Values estimated by a neural network

Compound; Space group; System; Method; IP [eV]
CuCeTe₂; No. 166; (101̄4)-oriented surface, from the bulk band edges; ML-r²SCAN+rVV10; 4.28